Surrogate-model predictions

trigonal Ag₂F(10-10)/tetragonal Pd₄Se(100) was studied in surrogate r²SCAN+rVV10, where its separation work equals 2.01 J m-2.

Within surrogate r²SCAN+rVV10, Cmcm TaB(010) on C2/m Al2O3(100) (remark: this method failed a lab check: work of separation) is found to have a separation work of 1.28 J m-2.

Within surrogate r²SCAN+rVV10, tetragonal Ta₃B₂(100)/fcc Ni(110) is found to have a separation work of 4.42 J m-2.

cubic Ni₃Ge(100)/cubic Cu₃VS₄(100) was studied in surrogate r²SCAN+rVV10 (remark: this method failed a lab check: work of separation), where its separation work equals 2.35 J m-2.

body-centered tetragonal In(001)/cubic RbF(100) was studied in surrogate r²SCAN+rVV10 (remark: this method failed a lab check: work of separation), where its separation work equals 0.31 J m-2.

Within surrogate r²SCAN+rVV10, P6/mmm ScB2(10-11) on P63/mmc MoTe2(0001) (remark: this method failed a lab check: work of separation) is found to have a separation work of 0.68 J m-2.

P63/mmc Mg(10-11) on P-3m1 BaMg2Sb2(10-11) was studied in surrogate r²SCAN+rVV10 (remark: this method failed a lab check: work of separation), where its separation work equals 0.65 J m-2.

Within surrogate r²SCAN+rVV10, cubic Mo₃Ga(100)/rock-salt KI(100) (remark: this method failed a lab check: work of separation) is found to have a separation work of 0.89 J m-2.

Within surrogate r²SCAN+rVV10, orthorhombic MgGeN₂(100)/orthorhombic AlInN₂(010) [wurtzite (10-10)] is found to have a separation work of 3.64 J m-2.

Within surrogate r²SCAN+rVV10, monoclinic Ni₅Ge₃(100)/cubic KCl(110) (remark: this method failed a lab check: work of separation) is found to have a separation work of 0.57 J m-2.

1T'-MoTe₂(001)/cubic Fe(111) was studied in surrogate r²SCAN+rVV10, where its separation work equals 1.55 J m-2.

Within surrogate r²SCAN+rVV10, C2 Ni5Ge3(100) on P-4m2 HgCdTe2(001) [zincblende (100)] (remark: this method failed a lab check: work of separation) is found to have a separation work of 1.58 J m-2.

Rh(001) on YAlO3(100) (orthorhombic perovskite structure) was studied in surrogate r²SCAN+rVV10 (remark: this method failed a lab check: a work of adhesion's change between two substrates), where its ideal work of separation (W_sep) equals 1.64 J m-2.

Im-3m Mo(110) on P63/mmc Mo2GaC(0001) was studied in surrogate r²SCAN+rVV10, where its separation work equals 5.77 J m-2.

rhombohedral La₄Ti₃O₁₂(10-14)/cubic AlP(100) was studied in surrogate r²SCAN+rVV10, where its separation work equals 2.11 J m-2.

Within surrogate r²SCAN+rVV10, cubic AuZn(110)/orthorhombic YGe(001) is found to have a separation work of 2.06 J m-2.